Surrogate-model predictions

Q: What does ML-estimated HSE06 give for a gallium–cobalt defect pair (Ga_{Sc}–Coᵢ) in cubic scandia (space group Ia3̄, No. 206) (remark: shallow levels aren't counted)?
A: The transition level ε(0/−1) measured from the VBM is 4.86 eV.

Q: What does ML-predicted HSE06 give for migration of the hafnium interstitial in germanium (space group Fd3̄m, No. 227) (diamond-cubic, charge state +4)?
A: The migration barrier is 1.53 eV.

Q: What does ML-HSE06 give for a zirconium–chromium defect pair (Zr_{Al}–Crᵢ) in rhombohedral LAO (space group R3̄c, No. 167)?
A: The association energy (> 0 is attractive) for (Zr_{Al}–Crᵢ)• formed from Zr_{Al}• + Crᵢ× is 0.37 eV.

Task: estimate the surrogate r²SCAN result for In migration by the vacancy mechanism in SiC (space group F-43m) (3C, on Si's site, paired with a vacancy of Si, charge 0).
Answer: migration barrier 5.69 eV

Q: What does ML-predicted HSE06 give for a nitrogen–scandium defect pair (N_{O}–Sc_{Hf}) in monoclinic hafnia?
A: The association energy (> 0 is attractive) for (N_{O}–Sc_{Hf})••••• formed from N_{O}••••• + Sc_{Hf}× is 1.49 eV.

Task: estimate the ML-predicted HSE06 result for a selenium–silicon defect pair (Se_{O}–Si_{Ge}) in hexagonal germania.
Answer: association energy (> 0 is attractive) for (Se_{O}–Si_{Ge})•• formed from Se_{O}•• + Si_{Ge}× 0 eV

Task: estimate the ML-estimated r²SCAN result for Al migration by the interstitial mechanism in Si (space group Fd-3m) (diamond-cubic, charge +3).
Answer: migration barrier 1.01 eV

Q: What does surrogate HSE06 give for a hydrogen–potassium defect pair (Hᵢ–Kᵢ) in alpha-quartz silica?
A: The association energy (> 0 is attractive) for (Hᵢ–Kᵢ)•• formed from Hᵢ• + Kᵢ• is -0.99 eV.

Q: What does ML-estimated HSE06 give for a boron–beryllium defect pair (B_{Mo}–Be_{Mo}) in 2H-molybdenum disulphide (remark: shallow levels aren't counted)?
A: The transition level ε(0/−1) measured from the VBM is 0.29 eV.

Task: estimate the ML-HSE06 result for a copper–antimony defect pair (Cu_{Zn}–Sb_{Zn}) in zinc blende ZnTe (remark: shallow levels aren't counted).
Answer: transition level ε(0/−1) measured from the VBM 1.54 eV

Task: estimate the ML-HSE06 result for As on O's site next to a vacancy of Zn in InGaZnO4 (space group P2/m) (an ordered alloy).
Answer: association energy (> 0 is attractive) for (As_{O}–V_{Zn})′ formed from As_{O}• + V_{Zn}′′ 2.39 eV

Task: estimate the ML-HSE06 result for Ag on Ga's site next to Cl on O's site in β-Ga2O3 (space group C2/m) (remark: shallow levels aren't counted).
Answer: transition level ε(0/−1) measured from the VBM 1.56 eV

Q: What does estimated HSE06 give for a vacancy–hydrogen defect pair (V_{Si}–Hᵢ) in sinoite (disilicon dinitride oxide)?
A: The association energy (> 0 is attractive) for (V_{Si}–Hᵢ)′ formed from V_{Si}′′ + Hᵢ• is 3.95 eV.

Q: What does ML-predicted HSE06 give for a sodium–fluorine defect pair (Na_{In}–Fᵢ) in cubic indium phosphide (space group F4̄3m, No. 216)?
A: The association energy (> 0 is attractive) for (Na_{In}–Fᵢ)′′ formed from Na_{In}′ + Fᵢ′ is 0.54 eV.

Q: What does ML-estimated r²SCAN give for migration of the iron interstitial in ordered Hf₀.₅Zr₀.₅O₂ (space group Pc, No. 7) (ordered ferroelectric, charge state +2)?
A: The migration barrier is 2.34 eV.

Q: What does surrogate HSE06 give for a silver–copper defect pair (Ag_{Si}–Cu_{Hf}) in hafnium silicate (space group I4₁/amd, No. 141)?
A: The association energy (> 0 is attractive) for (Ag_{Si}–Cu_{Hf})′′ formed from Ag_{Si}′ + Cu_{Hf}′ is 1.05 eV.

Q: What does estimated r²SCAN give for vacancy-mediated sodium diffusion on the tantalum sublattice in tantalum (space group Im3̄m, No. 229) (bcc)?
A: The migration barrier is 1.05 eV.

Task: estimate the ML-estimated HSE06 result for a carbon–germanium defect pair (C_{O}–Ge_{Sn}) in rutile tin dioxide (space group P4₂/mnm, No. 136).
Answer: association energy (> 0 is attractive) for neutral defects 0.92 eV

Q: What does ML-estimated r²SCAN give for vacancy-mediated calcium diffusion on the boron sublattice in boron arsenide (space group F4̄3m, No. 216) (zinc-blende, charge state -4)?
A: The migration barrier is 3.86 eV.

Task: estimate the surrogate r²SCAN result for migration of the iron interstitial in aluminum oxide (space group C2/m, No. 12) (θ-phase, charge state 0).
Answer: migration barrier 0.15 eV

Task: estimate the surrogate HSE06 result for a copper–phosphorus defect pair (Cu_{Ga}–P_{N}) in wurtzite gallium nitride (space group P6₃mc, No. 186).
Answer: association energy (> 0 is attractive) for neutral defects 1.33 eV

Task: estimate the ML-estimated HSE06 result for an indium–zinc defect pair (In_{Zr}–Zn_{Zr}) in m-zirconium dioxide.
Answer: association energy (> 0 is attractive) for (In_{Zr}–Zn_{Zr})•• formed from In_{Zr}• + Zn_{Zr}• 0.63 eV

Task: estimate the surrogate HSE06 result for a manganese–titanium defect pair (Mn_{B}–Ti_{B}) in c-boron nitride.
Answer: association energy (> 0 is attractive) for (Mn_{B}–Ti_{B})′′ formed from Mn_{B}′ + Ti_{B}′ 0.6 eV

Q: What does ML-estimated HSE06 give for Al on Zn's site next to N on O's site in wurtzite ZnO (space group P63mc)?
A: The association energy (> 0 is attractive) for p-type limit, EF = Ev is -1.44 eV.